LaMnMoGa2C (space group Pmmm) was studied in ML-r2SCAN, where its daylight transmission at 10 nm thickness equals 22.5 %.

Al8Ni3Sn3PdRh (space group P-6m2) was studied in ML-r2SCAN, where its wavelength of the dip in reflectivity equals 521 nm.

AlFeSn4 (space group I4/mcm) was studied in ML-r2SCAN, where its Fermi-level density of states equals 0.372 per eV per atom.

Y3Al2In4Au9 (space group Pca2_1) was studied in ML-r2SCAN, where its absorption cross section per unit volume of a small sphere in water from 700 to 1350 nm equals 3.84 μm²/μm³.

SrNiPdAs2 (space group I-4m2) was studied in ML-r2SCAN, where its bulk modulus (K) equals 81 GPa.

Within ML-r²SCAN+rVV10, the MnSnS3 (101) surface (space group Pnma) is found to have an estimated surface bandgap Eg of 0.23 eV.

Within ML-r²SCAN+rVV10, GdOCl (space group P4/nmm) (at 300 K) is found to have a median free path ℓ of the phonons that carry heat of 11.1 nm.

Within ML-r2SCAN, Li15LaTa9Ir (space group Cmmm) is found to have a stiffness matrix element C12 of 31 GPa.

A neutral Mg vacancy in Ra2MgSn2Pd (space group P1) was studied in ML-r2SCAN, where its total magnetic moment change ΔM upon vacancy formation equals 0.000 Bohr magnetons.

La6Si2Ag6Ir4S17O12 (space group I4mm) was studied in ML-r2SCAN, where its mean sound speed equals 2.61 km s⁻¹.

OsW2Te4 (space group P-1) was studied in ML-r²SCAN+rVV10 shifted to the HSE06 gap, where its photon energy at which the direct absorption coefficient reaches 10 μm⁻¹ equals 1.14 eV.

the Rh2SiBi (010) surface (space group Pmc2_1) was studied in ML-r2SCAN, where its average surface stress (fxx + fyy)/2 (positive in tension) equals 0.98 N/m.

Within ML-r2SCAN, BaRh2GeSi (space group I4mm) is found to have an imaginary part of the dielectric constant due to interband transitions at 1.5 eV of 17.7.

CaCdF4 (space group Cmc2_1) was studied in ML-r²SCAN+U, where its stiffness matrix element C66 equals 21.7 GPa.

Co4TaIn (space group C2/m) was studied in ML-r2SCAN, where its longitudinal sound velocity equals 4.90 km s⁻¹.

CuAsO4 (space group C2/c) was studied in ML-r²SCAN+U and HSE06, where its sum of infrared (IR) band intensities equals 4018 km/mol.